Properties predicted by machine learning for known or invented materials.

With ML-r²SCAN, we obtain for MnZn3 in I4/mmm a max. atomic-sphere spin moment ms of 3.63 Bohr magnetons.

With ML-r²SCAN, we obtain for amorphous Sr78B22 (remark: a learned potential made the glass) a mean coordination number ⟨r⟩ of 10.7.

Calculations on Ce3Tl in Pm-3m with ML-r²SCAN yield a real part of the dielectric constant at a wavelength of 633 nm of -8.2.

With ML-r²SCAN, we obtain for Mg3ZnGe5O14 in P321 (at 300 K) a thermal-conductivity-weighted median phonon lifetime of 15.2 ps.